Machine-learning estimates for known or invented materials (not calculations):

## RhZnIn2 (space group P4_2/mnm)
ML-HSE results
estimated electronic band gap: 0.0 eV